Surrogate-model predictions

Within surrogate HSE06, Mo$_\text{Hf}$–Na$_\text{i}$ in monoclinic HfO$_2$ (#14) (remark: shallow levels aren't counted) is found to have a trap depth E$_c$ − E$_t$ (0/+) of 1.51 eV.